Properties predicted by machine learning for possibly hypothetical materials (not simulated directly).

Q: What does ML-r2SCAN+U give for Th2Al6La3CaO18 [P321, no. 150]?
A: The elastic constant (C13) is 125 GPa.

Q: What does ML-r²SCAN give for CuHAsO4 [R-3, no. 148]?
A: The elastic constant (C13) is 32 GPa.

Task: estimate the ML-r²SCAN result for V4InTaN2 [P-6m2].
Answer: elastic constant (C13) 109 GPa

Task: estimate the ML-r²SCAN result for ZrBaSe3 [Pnma, no. 62].
Answer: elastic constant (C13) 38 GPa

Task: estimate the ML-r²SCAN result for AlIn2Co2Si3Ir2 [P3m1].
Answer: elastic constant (C13) 99 GPa

Q: What does ML-r²SCAN give for Sr5La5Ta2 [P-3]?
A: The elastic constant (C13) is 10 GPa.

Q: What does ML-r²SCAN give for La5Al4Mg [P4/mmm]?
A: The elastic constant (C13) is 39 GPa.

Task: estimate the ML-r2SCAN+U result for YSO3 [Pnma, no. 62].
Answer: elastic constant (C13) 70 GPa

Task: estimate the ML-r²SCAN result for Ti63Al [Fmm2].
Answer: elastic constant (C13) 76 GPa

Q: What does ML-r²SCAN give for RhPtSr2Te2 [Pmmm, no. 47]?
A: The elastic constant (C13) is 36 GPa.

Q: What does ML-r2SCAN+rVV10 give for AuFe2Te4 [R-3m]?
A: The elastic constant (C13) is 31 GPa.

Task: estimate the ML-r²SCAN result for Nb2LaB6 [P6/mmm, no. 191].
Answer: elastic constant (C13) 129 GPa

Q: What does ML-r2SCAN+U give for La2MnNiO6 [P21/c]?
A: The elastic constant (C13) is 128 GPa.

Task: estimate the ML-r²SCAN result for Ni4Mg3Si4N3 [I4/mmm, no. 139].
Answer: elastic constant (C13) 104 GPa

Q: What does ML-r2SCAN+rVV10 give for InAg4Y3Se8 [R-3m, no. 166]?
A: The elastic constant (C13) is 47 GPa.

Q: What does ML-r2SCAN+U give for VKHBAs2O9 [P-1, no. 2]?
A: The elastic constant (C13) is 24 GPa.

Task: estimate the ML-r²SCAN result for ordered MgSiSb1.5P0.5 [C2, no. 5].
Answer: elastic constant (C13) 40 GPa

Task: estimate the ML-r²SCAN result for Au5Sn3Ga3Y2Li3 [Pmmm, no. 47].
Answer: elastic constant (C13) 59 GPa

Q: What does ML-r²SCAN give for Ru3FeYB [P6/mmm, no. 191]?
A: The elastic constant (C13) is 140 GPa.

Task: estimate the ML-r2SCAN+rVV10 result for Ti2S9 [P-1].
Answer: elastic constant (C13) 13 GPa

Task: estimate the ML-r2SCAN+U result for CaVO3 [P4/mbm].
Answer: elastic constant (C13) 119 GPa

Task: estimate the ML-r2SCAN+U+rVV10 result for NH4Y(HCO2)Cl2 [C2/c, no. 15].
Answer: elastic constant (C13) 21 GPa

Task: estimate the ML-r2SCAN+rVV10 and r2SCAN result for B4As3P [I-42m, no. 121].
Answer: elastic constant (C13) 72 GPa

Q: What does ML-r²SCAN give for AuBaF6 [P-1, no. 2]?
A: The elastic constant (C13) is 31 GPa.